Machine-learning estimates, not calculations

monoclinic HfO2, Ca on Hf's site next to P on Hf's site; surrogate HSE06 (remark: shallow levels aren't counted); depth of the +1/-1 level below the CBM 4.46 eV
4H-SiC, B on Si's site next to Pt on Si's site; ML-estimated HSE06; binding energy (positive if they attract) (B_Si(-1) + Pt_Si(-2) → B_Si–Pt_Si(-3)) -0.67 eV
θ-Al2O3, 1NN complex of substitutional Sb on the Al site with an interstitial Cr atom; ML-predicted HSE06 (remark: shallow levels aren't counted); +1/0 level relative to the VBM 4.57 eV
zircon-type HfSiO4, Ge on Hf's site next to In on Si's site; estimated HSE06; energy lowering upon pairing, Ge_Hf(0) + In_Si(-1) → Ge_Hf–In_Si(-1) 0.57 eV
wurtzite AlN, interstitial Cl beside a Zn_Al substitution; ML-predicted HSE06; equilibrium binding energy at the valence band's top 0.45 eV
monoclinic Ga2O3, Li substituting for Ga paired with an extra, interstitial Be atom; estimated HSE06 (remark: shallow levels aren't counted); ε(+1/0) above the valence band maximum 0.84 eV
bixbyite In2O3, substitutional As on the O sublattice next to a Fe interstitial; estimated HSE06; neutral binding energy 1.44 eV